Estimates for ideal, clean interfaces

crystal & theory & remark & W$_{sep}$ [J m⁻²] \\
\hline
hexagonal Re (0001)/fcc Au (110) & estimated r2SCAN+rVV10 & - & 3.05 \\
TaN (10-10) (P-6m2)/hcp Lu (10-10) & estimated r2SCAN+rVV10 & - & 3.38 \\
Fm-3m TiC(100) on R-3c AlF3(01-12) & estimated r2SCAN+rVV10 & this method failed a lab check: work of separation & 0.4 \\
R-3c LaCuO3(01-12) on Cmc21 Bi2GeO5(100) & estimated r2SCAN+rVV10 & this method failed a lab check: work of separation & 2.33 \\
Td-WTe$_{2}$ (001)/zinc-blende AlSb (110) & estimated r2SCAN+rVV10 & this method failed a lab check: work of separation & 0.2 \\
P63/m Nb3Se4(10-10) on Fm-3m SrO(100) & estimated r2SCAN+rVV10 & this method failed a lab check: work of separation & 0.86 \\
monoclinic Pt$_{3}$Si (10-1)/tetragonal MnGa (001) & estimated r2SCAN+rVV10 & - & 4.04 \\
Pm-3m TmAu(110) on P-31m Ta2N(10-10) & estimated r2SCAN+rVV10 & - & 3.04 \\
tetragonal TiAl (001)/cubic GeTe (100) & estimated r2SCAN+rVV10 & this method failed a lab check: work of separation & 2.88 \\
R-3 CaMgC2O6(10-14) on Pca21 HfO2(100) & estimated r2SCAN+rVV10 & - & 1.04 \\
P63/mmc Zn(0001) on Pm-3m HfRu(100) & estimated r2SCAN+rVV10 & - & 3.66 \\
cubic V$_{3}$Ge (110)/orthorhombic AgCuS (010) & estimated r2SCAN+rVV10 & this method failed a lab check: work of separation & 3.65 \\
tetragonal Ta$_{2}$Ni (110)/orthorhombic Pd$_{2}$B (101) & estimated r2SCAN+rVV10 & - & 4.65 \\
cubic SrMg (111)/rock-salt ThSe (100) & estimated r2SCAN+rVV10 & - & 0.88 \\
rhombohedral LiRhO$_{2}$ (10-14)/trigonal BaSb$_{2}$O$_{6}$ (11-20) & estimated r2SCAN+rVV10 & - & 2.06 \\
cubic TiC (100)/body-centered tetragonal In (110) & estimated r2SCAN+rVV10 & - & 1.23 \\
tetragonal Zr$_{5}$Te$_{4}$ (100)/cubic ScS (100) & estimated r2SCAN+rVV10 & - & 0.49 \\
rock-salt LiF (100)/cubic CuI (100) & estimated r2SCAN+rVV10 & - & 0.18 \\
bcc Nb (100)/CsCl-type TlCl (110) & estimated r2SCAN+rVV10 & this method failed a lab check: work of separation & 1.38 \\
CuZn (110)/SrHfO$_{3}$ (001) interface & estimated r2SCAN+rVV10 & this method failed a lab check: a work of adhesion's change between two substrates & 1.06 \\
cubic Mo$_{3}$Si (110)/cubic NaCl (100) & estimated r2SCAN+rVV10 & this method failed a lab check: work of separation & 0.73 \\
cubic GaSb (110)/orthorhombic LaInO$_{3}$ (001) & estimated r2SCAN+rVV10 & - & 1.3 \\
cubic BaNbO$_{3}$ (100)/cubic NbO (100) & estimated r2SCAN+rVV10 & - & 4.92 \\
rhombohedral BaNiF$_{6}$ (10-10)/rhombohedral AgScO$_{2}$ (01-12) & estimated r2SCAN+rVV10 & - & 0.67 \\